amorphous Si54Mg46 oxide | ML-r2SCAN (remark: a learned potential made the glass) | formation energy per atom (ΔEf): -2.92 eV/atom
glassy Al-Mg-Si-O (cation ratio Al:Mg:Si = 62:22:16) | ML-r2SCAN (remark: a learned potential made the glass) | formation energy per atom (ΔEf): -3.04 eV/atom
glassy S-Sb-Te (44 at.% Sb and 8 at.% Te, balance S) | ML-r2SCAN+D3 (remark: a learned potential made the glass) | formation energy per atom (ΔEf): -0.15 eV/atom
amorphous Ge22As12Te66 | ML-r2SCAN+D3 (remark: a learned potential made the glass) | formation energy per atom (ΔEf): 0.08 eV/atom
glassy Te-Se (31 at.% Se, balance Te) | ML-r2SCAN+D3 (remark: a learned potential made the glass) | formation energy per atom (ΔEf): 0.10 eV/atom
glassy Si-Mg-Ta-O (cation ratio Si:Mg:Ta = 46:44:10) | ML-r2SCAN (remark: a learned potential made the glass) | formation energy per atom (ΔEf): -2.93 eV/atom
glassy Sc-Si-Al-O (cation ratio Sc:Si:Al = 45:28:27) | ML-r2SCAN (remark: a learned potential made the glass) | formation energy per atom (ΔEf): -3.30 eV/atom
glassy Si₂₁.₁Al₁₁.₅Ta₅.₇O₃₇.₆N₂₄.₁ | ML-r2SCAN (remark: a learned potential made the glass) | formation energy per atom (ΔEf): -2.16 eV/atom
glassy S-Sb-Ge-Te-Si (21 at.% Sb, 20 at.% Ge, 7 at.% Te and 5 at.% Si, balance S) | ML-r2SCAN+D3 (remark: a learned potential made the glass) | formation energy per atom (ΔEf): -0.20 eV/atom
glassy Se-Si-Ga (17 at.% Si and 7 at.% Ga, balance Se) | ML-r2SCAN+D3 (remark: a learned potential made the glass) | formation energy per atom (ΔEf): -0.27 eV/atom
glassy Te-Ge-As (30 at.% Ge and 23 at.% As, balance Te) | ML-r2SCAN+D3 (remark: a learned potential made the glass) | formation energy per atom (ΔEf): 0.09 eV/atom
amorphous Sb63Sr27Ti7Ta3 oxide | ML-r2SCAN (remark: a learned potential made the glass) | formation energy per atom (ΔEf): -2.30 eV/atom
glassy Si₂₉.₄Ti₅.₇Sr₃.₁O₃₉N₂₂.₉ | ML-r2SCAN (remark: a learned potential made the glass) | formation energy per atom (ΔEf): -2.22 eV/atom
glassy Se-S-Si (43 at.% S and 5 at.% Si, balance Se) | ML-r2SCAN+D3 (remark: a learned potential made the glass) | formation energy per atom (ΔEf): 0.00 eV/atom
glassy Ta₂₃Mg₁₃.₅O₄₈.₉N₁₄.₆ | ML-r2SCAN (remark: a learned potential made the glass) | formation energy per atom (ΔEf): -2.42 eV/atom
glassy Si₂₄.₆Y₇.₆La₄O₅₈N₅.₇ | ML-r2SCAN (remark: a learned potential made the glass) | formation energy per atom (ΔEf): -3.01 eV/atom
glassy Si-La-Ta-O (cation ratio Si:La:Ta = 73:14:13) | ML-r2SCAN (remark: a learned potential made the glass) | formation energy per atom (ΔEf): -3.03 eV/atom
glassy Te-As-Sb-Si-Se (27 at.% As, 23 at.% Sb, 12 at.% Si and 9 at.% Se, balance Te) | ML-r2SCAN+D3 (remark: a learned potential made the glass) | formation energy per atom (ΔEf): 0.02 eV/atom
glassy Si-Sr-Ti-O (cation ratio Si:Sr:Ti = 89:6:5) | ML-r2SCAN (remark: a learned potential made the glass) | formation energy per atom (ΔEf): -2.96 eV/atom
glassy Si₂₉.₁Mg₃.₂Ti₃.₂O₅₈.₁N₆.₅ | ML-r2SCAN (remark: a learned potential made the glass) | formation energy per atom (ΔEf): -2.71 eV/atom
glassy Ge-Sb-Se-As-Al (14 at.% Sb, 10 at.% Se, 7 at.% As and 5 at.% Al, balance Ge) | ML-r2SCAN+D3 (remark: a learned potential made the glass) | formation energy per atom (ΔEf): -0.10 eV/atom
glassy Mg-Si-Sc-O (cation ratio Mg:Si:Sc = 55:40:5) | ML-r2SCAN (remark: a learned potential made the glass) | formation energy per atom (ΔEf): -2.97 eV/atom
amorphous Ge30Si17Se28Te25 | ML-r2SCAN+D3 (remark: a learned potential made the glass) | formation energy per atom (ΔEf): -0.07 eV/atom
glassy Al-Si-Y-Ta-O (cation ratio Al:Si:Y:Ta = 31:28:24:17) | ML-r2SCAN (remark: a learned potential made the glass) | formation energy per atom (ΔEf): -3.21 eV/atom